crystal & space group & functional & elastic constant C13 [GPa] \\
\hline
monoclinic Ti₃Mn₈In & Cm & ML-r2SCAN meta-GGA & 24 \\
Mn2Sb4Au3 & P-31m & ML-r2SCAN meta-GGA & 58 \\
LiMgFeF6 & P212121 & ML-r2SCAN+U & 48 \\
triclinic Ba₃Sc₄TeSe₈ & P1̄ & ML-r2SCAN+rVV10 & 34 \\
tetragonal Ba₂NiO₄ & I4/mmm & ML-r2SCAN+U & 61 \\
Na4Y3NpS8 & R-3m & ML-r2SCAN+rVV10 and r2SCAN & 29 \\
Pd2GeS & P-6m2 & ML-r2SCAN meta-GGA & 99 \\
tetragonal Ca₂LiPt & P4/mmm & ML-r2SCAN meta-GGA & 24 \\
monoclinic CoAl(PO₄)₂ & P2₁/m & ML-r2SCAN+U & 35 \\
orthorhombic V₅Mo₆Mn & Immm & ML-r2SCAN meta-GGA & 143 \\
monoclinic Ti₂ZnN & C2/m & ML-r2SCAN meta-GGA & 87 \\
hexagonal KZn(SiS₃)Br & P6̄c2 & ML-r2SCAN meta-GGA & 10 \\
YTiSi3 & P63/mmc & ML-r2SCAN meta-GGA & 55 \\
trigonal Cu₂La₇ & P3̄1m & ML-r2SCAN meta-GGA & 18 \\
monoclinic Ba₃ScP₃ & P2₁/c & ML-r2SCAN+rVV10 & 28 \\
La2Ni3Ga6 & P-62m & ML-r2SCAN meta-GGA & 68 \\
orthorhombic ScPd₂Ga & Pnma & ML-r2SCAN meta-GGA & 104 \\
tetragonal U₂PdCuIn₄ & P4₁ & ML-r2SCAN meta-GGA & 58 \\
monoclinic MnRuAs₄ & P2/m & ML-r2SCAN meta-GGA & 55 \\
hexagonal YAgGe & P6̄2m & ML-r2SCAN meta-GGA & 62 \\
orthorhombic SrAg₄Au & Pmma & ML-r2SCAN meta-GGA & 53 \\
tetragonal ZrPt₄ & I4/m & ML-r2SCAN meta-GGA & 195 \\
tetragonal Ba₅CaRe₄ & P4/mmm & ML-r2SCAN meta-GGA & 11 \\
Rh4In & Ama2 & ML-r2SCAN meta-GGA & 156 \\
Na3WN3 & Cc & ML-r2SCAN meta-GGA & 37 \\
hexagonal RhNiAl & P6̄2m & ML-r2SCAN meta-GGA & 163 \\
monoclinic MgHfSe₃ & P2₁/m & ML-r2SCAN+rVV10 & 29 \\
triclinic LaHfSbO₆ & P1̄ & ML-r2SCAN+rVV10 and r2SCAN & 90 \\
CoAl3 & Cmmm & ML-r2SCAN meta-GGA & 66 \\
monoclinic Sr₂CrPt₃In₄ & P2₁/m & ML-r2SCAN meta-GGA & 68 \\
tetragonal Ca₄La₂Al₉Pd₃Pt₁₂ & P4̄m2 & ML-r2SCAN meta-GGA & 99 \\
rhombohedral Na₄ZnP₂ & R3̄m & ML-r2SCAN+rVV10 & 13 \\